Q: What does ML-r2SCAN+U+rVV10 shifted to the HSE06 gap give for GeH2F6 [C2/c]?
A: The birefringence at 589 nm is 0.03.